Surrogate-model predictions for possibly hypothetical materials (not simulated directly).

Q: What does ML-DFT (r2SCAN) give for a (111)-oriented surface of SnTe [Pm$\bar{3}$m]?
A: The meta-GGA (r2SCAN) adsorption energy for *H is 0.26 eV.

Task: estimate the ML-DD-RSH-CAM result for C substituting for N in Mg$_{3}$AsN [Pm$\bar{3}$m] (remark: further charges may be stable).
Answer: acceptor ionization energy (0/1-) 0.51 eV